The numbers that follow are not calculations or measurements: all are machine-learned estimates of what the specified method would give. Some random noise has been added.

Estimated binding energy (positive if they attract) (between neutral defects) for a Sb–Co defect pair (Sb_Ge–Co_i) in α-quartz germania (P3121) (ML-predicted HSE06): 0.69 eV.
With exchange and correlation described by ML-predicted HSE06, the binding energy (positive if they attract) (between neutral defects) for a complex of a beryllium atom occupying a silicon lattice site and a fluorine interstitial in zircon-type ZrSiO4 is 2.2 eV.
Using ML-predicted HSE06, we find that the E_b for neutral defects (positive = bound) for a complex of a tellurium atom occupying a sulfur lattice site and an iron interstitial defect in 2H-tungsten disulfide (P63/mmc, hexagonal) is 0.0 eV.
As for Sb substituting for As adjacent to Mo substituting for B (SbAs–MoB) in cubic boron arsenide, the binding energy E_b for neutral defects (positive if bound) with ML-predicted HSE06 comes out at about 0.6 eV.
According to ML-predicted HSE06, the pair binding strength (energy by which the neutral pair lies below its separate neutral constituents) for the nearest-neighbour configuration of F at a site normally held by S and a vacancy on the Mo sublattice in MoS2 monolayer equals about 2.37 eV.
The ML-predicted HSE06 data give the pair binding energy (energy cost of separating the pair) for neutral defects for N on O's site next to interstitial Zn in wurtzite ZnO (P63mc) as 2.63 eV.
Within the ML-predicted HSE06 approximation, the binding energy (isolated defects minus complex) for neutral pair from neutral constituents for an interstitial N atom complexed with a S-on-O substitution in beta-gallium(III) oxide takes the value 0.6 eV.
Within the ML-predicted HSE06 approximation, the pairing energy (neutral defects, > 0 is attractive) for Na on In's site next to interstitial Al in zinc-blende InP (F-43m) takes the value 2.5 eV.
We report the ML-predicted HSE06 binding energy (positive if they attract) (between neutral defects) for the (Bi_Sb–F_Sb) defect complex in zinc-blende gallium(III) antimonide as 0.5 eV.
For the association energy (neutral defects, energy released on pairing) of the Zr–Sb complex (Zrᵢ–Sb_O) in sinoite (disilicon dinitride oxide), ML-predicted HSE06 yields 4.2 eV.
Within the ML-predicted HSE06 approximation, the pair binding energy for neutral pair from neutral constituents (positive = bound) for Ru on Al's site next to interstitial Sc in α-Al2O3 (R-3c) takes the value 3.76 eV.
Result for a Zr_Ga-Ca_Ga pair in GaN (gallium nitride), ML-predicted HSE06 level, E_bind (> 0 is attractive) for neutral pair from neutral constituents: 2.9 eV.
[ML-predicted HSE06] The binding energy (> 0 is attractive) for neutral pair from neutral constituents for a nickel–phosphorus defect pair (Niᵢ–P_{C}) in 4H-SiC is 1.17 eV.
The ML-predicted HSE06 data give the complex binding energy for neutral defects (positive = bound) for the Fe-Li pair (Fe_i–Li_Al) in θ-Al2O3 as 7.38 eV.
